Predictions of a model fitted to DFT for materials that may not exist (not simulated directly):

ML-r2SCAN meta-GGA predicts that Cs2Rb3IO6 (I-4) has a cohesive energy E_c of 3.07 eV atom⁻¹.
ML-r2SCAN meta-GGA predicts that Rb2NaGaAg9Au11 (Pmma) has a cohesive energy E_c of 3.05 eV atom⁻¹.
ML-r2SCAN+rVV10 predicts that RbAgZn12Al2 (P-62m) has a cohesive energy E_c of 1.93 eV atom⁻¹.
ML-r2SCAN meta-GGA gives Mg12Zn3Co8Cu24Rh (Pm-3m) a cohesive energy E_c of 3.41 eV atom⁻¹.
ML-r2SCAN meta-GGA gives La2YSc (C2/m) a cohesive energy E_c of 3.98 eV atom⁻¹.
ML-r2SCAN meta-GGA predicts that Sc6PTe5 (C2/m) has a cohesive energy E_c of 4.64 eV atom⁻¹.
ML-r2SCAN meta-GGA gives LiCa2LaZr2Ti2O12 (P42) a cohesive energy E_c of 6.68 eV atom⁻¹.
ML-r2SCAN meta-GGA gives BaScGa2 (P4/mmm) a cohesive energy E_c of 3.42 eV atom⁻¹.
ML-r2SCAN meta-GGA predicts that Zn2NiRu3O12 (Cmmm) has a cohesive energy E_c of 4.41 eV atom⁻¹.
ML-r2SCAN meta-GGA predicts that Ta3MnAl2C (Fd-3m) has a cohesive energy E_c of 6.50 eV atom⁻¹.
ML-r2SCAN meta-GGA gives Li2Ca2Hf2N5 (P-3m1) a cohesive energy E_c of 5.41 eV atom⁻¹.
ML-r2SCAN+rVV10 predicts that Na3LuY2(P2S6)3 (P21) has a cohesive energy E_c of 4.20 eV atom⁻¹.